Surrogate-model predictions

| Compound | Method | Remark | Interfacial work of separation [J/m2] |
|---|---|---|---|
| Cmcm YSi(010) on I41/amd Mg2NF(101) | surrogate r2SCAN+rVV10 | this method failed a lab check: work of separation | 1.19 |
| P6/mmm HfB2(10-11) on P63/mcm Y5Ge3(10-10) | surrogate r2SCAN+rVV10 | - | 3.1 |
| Li(110) covered by MoP2(111) | surrogate r2SCAN+rVV10 | - | 2.12 |
| SiGe(110) covered by Sr2NBr(10-14) | surrogate r2SCAN+rVV10 | - | 1 |
| Th(111) covered by Ir3Si(110) | surrogate r2SCAN+rVV10 | - | 5.12 |
| TiPtSn(110) covered by 1T'-MoTe2(001) | surrogate r2SCAN+rVV10 | this method failed a lab check: work of separation | 1.16 |
| MgCu2(111) covered by Li(111) | surrogate r2SCAN+rVV10 | - | 2.38 |
| NdCd(110) covered by Y2C(10-14) | surrogate r2SCAN+rVV10 | - | 1.71 |
| Cu2CdSnS4(001) covered by Bi2TeO6(110) | surrogate r2SCAN+rVV10 | - | 0.7 |
| SrPd5(10-10) covered by Ti2O(0001) | surrogate r2SCAN+rVV10 | - | 5.14 |
| Mg3Nb6O11(0001) covered by RbDyO2(0001) | surrogate r2SCAN+rVV10 | - | 1.1 |
| scheelite-type HfGeO4(112) covered by Zr(0001) | surrogate r2SCAN+rVV10 | this method failed a lab check: a work of adhesion's change between two substrates | 3.46 |